Please note that all values here are machine-learned estimates of the indicated method's results, not actual calculations or measurements. Some random noise has been added.

For the complex binding energy (sum of the two neutral formation energies minus that of the neutral pair) for a defect pair in wurtzite ZnO with one Ni atom in place of a host Zn atom next to one P atom in place of a host O atom, the ML-estimated HSE06 value is 2.6 eV.
We consider the Nb-on-C substitution as a nearest neighbour of a substitutional vanadium atom in diamond (remark: all defects neutral), for which the ML-estimated HSE06 pairwise binding energy is about 2.3 eV.
The ML-estimated HSE06 functional places the neutral-pair binding energy for a pair of adjacent defects in ZnO comprising Bi at a site normally held by Zn and an interstitial Ru atom at 1.04 eV.
For a complex of the Se-on-O substitution and the S-on-O substitution at nearest-neighbour separation in wurtzite ZnO, ML-estimated HSE06 gives the pair binding strength (energy by which the neutral pair lies below its separate neutral constituents) as -0.6 eV.
With exchange and correlation described by ML-estimated HSE06, the neutral binding energy (referenced to the two isolated neutral defects, positive if pairing is favoured) for the Ni_i defect next to the Ni_Si substitutional defect in orthorhombic Si2N2O is 5.8 eV.
The ML-estimated HSE06 number for the neutral-pair binding energy (positive when the pair is more stable than its separate neutral parts) of SiGe with Na occupying one Ge site sitting right next to Se on the Si sublattice is 2.76 eV.
In the case of the first-neighbour pair formed by Hf at a site normally held by Si and Zn substituting for Si in SiGe, ordered as zinc blende (the real alloy is random) (remark: all defects neutral), the binding energy from ML-estimated HSE06 is 0.29 eV.
The trap binding energy (last interstitial only, all species neutral, positive if trapped) obtained with ML-estimated HSE06 for an extra Zn atom between lattice sites bound to a single Ga4V defect in silicon is 3.0 eV.
Entry for Si at a site normally held by Ge at the boundary between Ge(111) and a film of GdSi2 (remark: an idealized interface): ML-estimated r2SCAN dopant segregation energy = 0.3 eV.
Q: What is the ML-estimated HSE06 binding energy (energy released when two neutral defects form a neutral pair) for the Si-on-O substitution paired with the Zr_i defect at nearest-neighbour distance in Cu2O? A: about 1.8 eV.
